Predictions of a model fitted to DFT for real and hypothetical materials (not simulated directly).

Within ML-r2SCAN, monoclinic B1 Cl1 Mg2 O3 in P21/c, no. 14 is found to have a mean phonon frequency of 466 cm⁻¹.